Surrogate-model predictions

Cmcm TaB(111) on P63/mmc Ti(10-11) by ML-estimated r2SCAN+rVV10 → W_sep 5 J m⁻²
Rh(001) in contact with TiO2(101) (rutile structure) by ML-estimated r2SCAN+rVV10 (remark: this method failed a lab check: a work of adhesion's change between two substrates) → W_sep 1.9 J m⁻²
P63/mmc Cr2AlC(0001) on Fm-3m Pd(111) by ML-estimated r2SCAN+rVV10 → W_sep 6 J m⁻²
Fd-3m LaMg2(110) on C2/c LiTa3O8(110) by ML-estimated r2SCAN+rVV10 (remark: this method failed a lab check: work of separation) → W_sep 1.5 J m⁻²
P-3m1 TiTe2(0001)/Cmcm NbB(001) by ML-estimated r2SCAN+rVV10 → W_sep 1.4 J m⁻²
Fd-3m Ge(110) on P-4m2 Ga2AsP(112) [zincblende (110)] by ML-estimated r2SCAN+rVV10 → W_sep 2.2 J m⁻²
Fm-3m Co(110)/R3m GeTe(11-20) by ML-estimated r2SCAN+rVV10 (remark: this method failed a lab check: work of separation) → W_sep 2.6 J m⁻²
P63/mmc Pt2Si3(0001)/I4/mmm In(001) by ML-estimated r2SCAN+rVV10 → W_sep 1.9 J m⁻²
Pm-3m HoTl(111) on R-3m Y2C(0001) by ML-estimated r2SCAN+rVV10 → W_sep 1.9 J m⁻²
P4132 Nb3Al2C(110) on Cc Cu2SiS3(010) by ML-estimated r2SCAN+rVV10 (remark: this method failed a lab check: work of separation) → W_sep 2.1 J m⁻²
Fm-3m SnTe(100)/Pnna GeAsSe(001) by ML-estimated r2SCAN+rVV10 → W_sep 0.3 J m⁻²
P-6m2 WN(0001) on Fm-3m Co2MnSi(111) by ML-estimated r2SCAN+rVV10 → W_sep 5.8 J m⁻²
Fm-3m Cu(100)/Fddd TiSi2(001) by ML-estimated r2SCAN+rVV10 → W_sep 3.1 J m⁻²
Pm-3m Cu3Au(111)/P-3m1 Ni2In3(10-10) by ML-estimated r2SCAN+rVV10 → W_sep 2.6 J m⁻²
P63/mmc CuAlO2(10-10)/F-43m ScNiSb(110) by ML-estimated r2SCAN+rVV10 → W_sep 0.9 J m⁻²
Pnma BaCl2(100)/P42/mnm Bi2MgO6(100) by ML-estimated r2SCAN+rVV10 → W_sep 0.8 J m⁻²
Pm-3m MgAu(110)/Pnma Co2Si(101) by ML-estimated r2SCAN+rVV10 → W_sep 2.7 J m⁻²
Cmcm AgCuS(110)/I4/mmm Sr2TiO4(001) by ML-estimated r2SCAN+rVV10 → W_sep 0.9 J m⁻²
Pnma ZrGe(001)/Fm-3m Ir(111) by ML-estimated r2SCAN+rVV10 → W_sep 4 J m⁻²
P63/mmc AuSn(10-10)/I4mm Pb2ZrTiO6(110) [perovskite (100)] by ML-estimated r2SCAN+rVV10 (remark: this method failed a lab check: work of separation) → W_sep 0.7 J m⁻²
P63/mmc Hf3Al3C5(0001)/R-3m B6P(0001) by ML-estimated r2SCAN+rVV10 (remark: this method failed a lab check: work of separation) → W_sep 3.4 J m⁻²
Pm-3m ScAl3(111)/Fm-3m AcH2(111) by ML-estimated r2SCAN+rVV10 → W_sep 1.4 J m⁻²
P4/nmm SrHCl(001)/P42/ncm AuI(001) by ML-estimated r2SCAN+rVV10 → W_sep 0.2 J m⁻²
I4/mcm Hf2Si(101) on I4/mmm Ba2HfS4(110) by ML-estimated r2SCAN+rVV10 (remark: this method failed a lab check: work of separation) → W_sep 1.6 J m⁻²
P6/mmm SrPd5(10-10) on Fd-3m ZrMo2(100) by ML-estimated r2SCAN+rVV10 → W_sep 4.8 J m⁻²
P42/mnm IrO2(110)/Cmce Ga(001) by ML-estimated r2SCAN+rVV10 → W_sep 2.3 J m⁻²
P21/c Co2Al9(001)/P42/mnm GeO2(100) by ML-estimated r2SCAN+rVV10 (remark: this method failed a lab check: work of separation) → W_sep 2 J m⁻²
Fm-3m NbN(100)/Pm-3m YZn(100) by ML-estimated r2SCAN+rVV10 → W_sep 2.6 J m⁻²
C2/m As2Te3(001)/Cmm2 V2MoO8(010) by ML-estimated r2SCAN+rVV10 → W_sep 0.6 J m⁻²
Ce(001) in contact with NbN(001) (rock salt structure) by ML-estimated r2SCAN+rVV10 (remark: this method has passed no lab check, and failed one on pairs that react) → W_sep 2.4 J m⁻²
Fm-3m PbTe(100) on Pa-3 MgSe2(100) by ML-estimated r2SCAN+rVV10 → W_sep 0.7 J m⁻²
Fm-3m Rh2P(100) on R-3m RbLaO2(10-14) by ML-estimated r2SCAN+rVV10 (remark: this method failed a lab check: work of separation) → W_sep 1.3 J m⁻²